ML-DFT (r2SCAN) predicts that Zn5Te4Se4 (#12) has a κ_ph,min of 0.412 W/mK. ML-DFT (r2SCAN) predicts that SrMo3N (#74) (remark: probably metallic, and in good metals electrons carry most of the heat) has a κ_ph,min of 0.96 W/mK. ML-DFT (r2SCAN) predicts that ZnCu2Hf3Y3 (#189) (remark: probably metallic, and in good metals electrons carry most of the heat) has a κ_ph,min of 0.558 W/mK. ML-DFT (r2SCAN) gives Na4SrHf2ZnF16 (Pmmm) a κ_ph,min of 0.98 W/mK. ML-r²SCAN+rVV10 gives AgDyNiS3 (#12) a κ_ph,min of 0.637 W/mK. ML-r²SCAN+rVV10 gives ordered CaS0.5Se0.5 (#122) a κ_ph,min of 0.497 W/mK. ML-DFT (r2SCAN) predicts that Ti8Ge2CN9 (Cm) (remark: probably metallic, and in good metals electrons carry most of the heat) has a κ_ph,min of 2.22 W/mK. ML-r²SCAN+U predicts that AlGd3O7 (#6) has a κ_ph,min of 1.13 W/mK. ML-DFT (r2SCAN) gives Sn3Au2AgHf2Sc (#38) (remark: probably metallic, and in good metals electrons carry most of the heat) a κ_ph,min of 0.560 W/mK. ML-r²SCAN+U gives Ca2MgO4 (#12) a κ_ph,min of 1.65 W/mK. ML-DFT (r2SCAN) gives W9Al2Ta12Sc6Mg11 (#44) (remark: probably metallic, and in good metals electrons carry most of the heat) a κ_ph,min of 0.712 W/mK. ML-DFT (r2SCAN) gives AlLa3 (#67) (remark: probably metallic, and in good metals electrons carry most of the heat) a κ_ph,min of 0.369 W/mK. ML-DFT (r2SCAN) gives Zr3GeC2 (P63/mmc) (remark: probably metallic, and in good metals electrons carry most of the heat) a κ_ph,min of 1.38 W/mK. ML-DFT (r2SCAN) gives Sr2YGe12Pd12Pt6 (#156) (remark: probably metallic, and in good metals electrons carry most of the heat) a κ_ph,min of 0.675 W/mK. ML-DFT (r2SCAN) predicts that TlZr2Si (#194) (remark: probably metallic, and in good metals electrons carry most of the heat) has a κ_ph,min of 0.738 W/mK. ML-DFT (r2SCAN) predicts that Mn2IrLa2 (#127) (remark: probably metallic, and in good metals electrons carry most of the heat) has a κ_ph,min of 0.474 W/mK. ML-DFT (r2SCAN) gives Ta5ScC5 (#12) (remark: probably metallic, and in good metals electrons carry most of the heat) a κ_ph,min of 1.46 W/mK. ML-DFT (r2SCAN) predicts that GdV20Si6Sn2Ge6Pt3 (P1) (remark: probably metallic, and in good metals electrons carry most of the heat) has a κ_ph,min of 1.16 W/mK. ML-DFT (r2SCAN) predicts that Al6MnAg5 (#65) (remark: probably metallic, and in good metals electrons carry most of the heat) has a κ_ph,min of 0.85 W/mK. ML-DFT (r2SCAN) gives BeB12N2 (#166) a κ_ph,min of 3.10 W/mK. ML-r²SCAN+rVV10 predicts that InAuTe (#12) (remark: probably metallic, and in good metals electrons carry most of the heat) has a κ_ph,min of 0.333 W/mK. ML-DFT (r2SCAN) predicts that Nb7Zr (#166) (remark: probably metallic, and in good metals electrons carry most of the heat) has a κ_ph,min of 0.612 W/mK. ML-DFT (r2SCAN) gives LaCu2GaFe (P4/nmm) (remark: probably metallic, and in good metals electrons carry most of the heat) a κ_ph,min of 0.671 W/mK. ML-DFT (r2SCAN) gives K2ZrCl6O18 (#148) a κ_ph,min of 0.698 W/mK. ML-r²SCAN+rVV10 gives C10H12KF2O8S2 (P21/c) a κ_ph,min of 0.90 W/mK. ML-DFT (r2SCAN) predicts that Cu2In3Mg6SmCa8 (#107) (remark: probably metallic, and in good metals electrons carry most of the heat) has a κ_ph,min of 0.553 W/mK. ML-r²SCAN+U gives Mn4PbO8 (#12) a κ_ph,min of 1.04 W/mK. ML-r²SCAN+rVV10 predicts that Mg2Sr2As3 (#12) has a κ_ph,min of 0.675 W/mK. ML-DFT (r2SCAN) gives NiCoSrSi2 (#119) (remark: probably metallic, and in good metals electrons carry most of the heat) a κ_ph,min of 1.02 W/mK. ML-DFT (r2SCAN) predicts that CaCoAuSn2 (P4/nmm) (remark: probably metallic, and in good metals electrons carry most of the heat) has a κ_ph,min of 0.506 W/mK. ML-DFT (r2SCAN) predicts that Co2Ni2Ca (#139) (remark: probably metallic, and in good metals electrons carry most of the heat) has a κ_ph,min of 1.02 W/mK. ML-DFT (r2SCAN) gives Mo3HfZr4N8 (Cm) (remark: probably metallic, and in good metals electrons carry most of the heat) a κ_ph,min of 1.73 W/mK.